According to ML-r2SCAN+U shifted to the HSE06 gap, triclinic Ca6Cd2F24Ni5Se (space group P-1) has a direct absorption at 589 nm of 0.0 per μm.
According to ML-r2SCAN shifted to the HSE06 gap, Na2U3ZrO12 (space group R-3m) has a direct absorption at 589 nm of 0.0 per μm.
At the ML-r2SCAN+rVV10 shifted to the HSE06 gap level, monoclinic Cl6PbRb2Tl2 (space group C2/m) shows a direct absorption at 589 nm of 0.0 per μm.
At the ML-r2SCAN shifted to the HSE06 gap level, rhombohedral CaCe15K7O30Y2 (space group R32) shows a direct absorption at 589 nm of 0.0 per μm.
According to ML-r2SCAN shifted to the HSE06 gap, orthorhombic Ag2BaCO4 (space group I222) has a direct absorption at 589 nm of 0.0 per μm.
At the ML-r2SCAN+U shifted to the HSE06 gap level, cubic O6Sr2TaW (space group Fm-3m) shows a direct absorption at 589 nm of 3.9 per μm.
At the ML-r2SCAN shifted to the HSE06 gap level, K3FrTc2O8 (space group C2/m) shows a direct absorption at 589 nm of 0.9 per μm.
According to ML-r2SCAN shifted to the HSE06 gap, monoclinic CuO4S (space group C2/c) has a direct absorption at 589 nm of 0.0 per μm.
According to ML-r2SCAN shifted to the HSE06 gap, monoclinic K2O7SeU (space group P21/c) has a direct absorption at 589 nm of 0.0 per μm.
According to ML-r2SCAN shifted to the HSE06 gap, monoclinic Hf2In2O13PdSr4 (space group P21) has a direct absorption at 589 nm of 0.0 per μm.
According to ML-r2SCAN+rVV10 shifted to the HSE06 gap, TlOs3Se4Cl2 (space group P-1) has a direct absorption at 589 nm of 10.0 per μm.
At the ML-r2SCAN+rVV10 shifted to the HSE06 gap level, Nb3SeIBr3Cl3 (space group P3m1) shows a direct absorption at 589 nm of 6.2 per μm.
At the ML-r2SCAN+rVV10 shifted to the HSE06 gap level, triclinic C14H28Ca2N4O24 (space group P-1) shows a direct absorption at 589 nm of 0.0 per μm.
According to ML-r2SCAN shifted to the HSE06 gap, rhombohedral InKNaO4Sc (space group R3m) has a direct absorption at 589 nm of 0.0 per μm.
At the ML-r2SCAN shifted to the HSE06 gap level, orthorhombic AlP3Sr3 (space group Pnma) shows a direct absorption at 589 nm of 2.2 per μm.
At the ML-r2SCAN shifted to the HSE06 gap level, tetragonal Ag2Mg5Sb4 (space group P-42m) shows a direct absorption at 589 nm of 19.1 per μm.
According to ML-r2SCAN+U+rVV10 shifted to the HSE06 gap, triclinic AgCoF6 (space group P-1) has a direct absorption at 589 nm of 0.0 per μm.
According to ML-r2SCAN+rVV10 shifted to the HSE06 gap, tetragonal F4GePb (space group P4/nmm) has a direct absorption at 589 nm of 0.0 per μm.
According to ML-r2SCAN shifted to the HSE06 gap + SOC, Cs5TlI6 (space group C2/m) has a direct absorption at 589 nm of 0.0 per μm.
According to ML-r2SCAN+rVV10 shifted to the HSE06 gap, orthorhombic Au2BaGeSe4 (space group I222) has a direct absorption at 589 nm of 0.9 per μm.
At the ML-r2SCAN shifted to the HSE06 gap level, monoclinic F5Na2 (space group C2/m) shows a direct absorption at 589 nm of 0.0 per μm.
At the ML-r2SCAN shifted to the HSE06 gap level, orthorhombic BaF8Ge2Ra (space group Amm2) shows a direct absorption at 589 nm of 0.0 per μm.
At the ML-r2SCAN+U shifted to the HSE06 gap level, rhombohedral GaO12P3SrTi (space group R3) shows a direct absorption at 589 nm of 0.0 per μm.
According to ML-r2SCAN+U shifted to the HSE06 gap, Sr4MnGe3O12 (space group Im-3m) has a direct absorption at 589 nm of 0.0 per μm.